Surrogate-model predictions

| compound | space group | case | functional | result |
|---|---|---|---|---|
| tetragonal ZrO2 | - | vacancy-assisted Cl on O sites (with V_O) in charge state +1 | ML-predicted r2SCAN | migration barrier 2.23 eV |
| CaF2 | Fm-3m | Lu hopping via vacancies, fluorite-type, on Ca's site, paired with a vacancy of Ca, charge -1 | surrogate r2SCAN | energy barrier for diffusion (excluding formation) 2.91 eV |
| polar orthorhombic HfO2 | - | vacancy-mediated In_Hf (V_Hf partner) with charge -5 | ML-predicted HSE06 | migration energy 2.49 eV |
| TiO2 | - | interstitial Mo atoms in the +6 charge state, rutile | ML-estimated HSE06 | migration barrier 1.29 eV |
| MoS2 | - | mobile interstitial Ni, q = +1, bulk 2H | ML-HSE06 | kinetic barrier to long-range diffusion 0.64 eV |
| InGaAs2 | P-4m2 | Ru interstitial in charge state +1, ordered zinc-blende | ML-r2SCAN | migration energy 0.53 eV |
| fluorite-type CoSi2 | - | Na on the Si site paired with a Si vacancy | surrogate r2SCAN | migration barrier 2.15 eV |